Estimates, from a fitted model

For each compound: ML-estimated electron affinity [eV]; ML-estimated fundamental gap [electron volts]; ML-estimated bulk modulus B [GPa]; ML-estimated shear modulus [GPa]
In₁.₉₁₈₂Ga₀.₁₆₆₈S₃ = 4.89 2.24 57 23.0
cubic CCl₃H₅N₂Sn (Pm3̄m, no. 221) = 3.42 3.43 11.4 6.2
orthorhombic Eu₂ZnN₂ (Cmc2₁, no. 36) = 2.29 1.01 86 47.4
Ir₂C₃S₁₀ = 4.27 2.02 26.8 17.3
Sn3P13C3N6O21 = 2.97 4.19 26.4 20.0
GeO = 3.72 1.97 39.6 32.5
CoHgI3 = 3.98 2.01 16.7 8.2
K₃BAs₂ = 1.39 1.96 16.5 7.8
Sn₀.₈Ti₀.₂₀₇S₂ = 5.01 1.59 38.3 24.1